Estimates, from a fitted model

For each compound: ML-estimated band gap [eV]; ML-estimated volume per atom V₀ [Å³ per atom]; ML-estimated compression modulus [GPa]
BaSc3NaS6 = 2.2 22 61
Rb2Pd(ICl2)2 = 1.6 31 15.4
Rb0.97Li0.03AuCl4 = 2.3 29 13.3
Na2Sn0.85Ti0.15C4O8 = 3.1 13.3 30.1
SmAl0.2Fe0.8O3 = 2.2 11.6 185
BN0.96S0.04 = 5.5 8.6 171
NaMn0.9Mg0.1Sb = 0.74 25 31.0
Li9In3AsP7 = 1.5 17.8 46.3